According to ML-r²SCAN, Zr2ScIn (No. 123) has a reflectivity at 633 nm of 61 %. At the ML-r2SCAN+U level, AlVGa2Bi6P2O18 (No. 14) shows a largest local spin moment inside an integration sphere of 1.5 μB. At the ML-r²SCAN level, La12ZrCo7 (No. 148) shows a spin-orbit-corrected formation energy per atom of 0.0 eV per atom. According to ML-r2SCAN+rVV10 shifted to the HSE06 gap, C14H14FNO4 (No. 2) has a direct absorption edge (α = 10 μm⁻¹) of 3.8 eV.